Surrogate-model predictions

monoclinic HfO2, interstitial Cu next to interstitial N | ML-HSE06 | E_B (neutral) 3.28 eV
4H-SiC (P6_3mc), C-vacancy-assisted migration of C-site vanadium, singly positive | ML-HSE06 hybrid DFT | migration barrier 5.15 eV
SiO2, vacancy-mediated I_O (V_O partner) [-1], α-quartz | surrogate r2SCAN | migration barrier 4.91 eV
wurtzite AlN, interstitial H beside substitutional Mn on the Al sublattice | estimated HSE06 | pair binding energy (Mn_Al(-1) + H_i(-1) → Mn_Al–H_i(-2)) -0.38 eV
α-Al2O3, complex of an Y_Al substitution and Zr in place of one Al atom | ML-estimated HSE06 (remark: shallow levels aren't counted) | ε(0/-1) above the valence band maximum 6.99 eV
wurtzite GaN, chlorine replacing a nitrogen atom paired with a gallium atom at an interstitial site | estimated HSE06 (remark: shallow levels aren't counted) | thermodynamic charge transition level (+1/0) from the valence band 3.14 eV
β-Ga2O3, 1NN complex of substitutional Mo on the Ga site with the Si-on-Ga substitution | ML-HSE06 | binding energy of the pair in charge state +4 -0.87 eV
Si-I, Ge_Si-Ni_i complex | ML-predicted HSE06 | binding energy of the complex formed via Ge_Si(0) + Ni_i(0) → Ge_Si–Ni_i(0) -0.07 eV
C (Fd-3m), Si_C-C_i complex | ML-HSE06 | binding energy (positive if they attract) (Si_C(0) + C_i(0) → Si_C–C_i(0)) 1.21 eV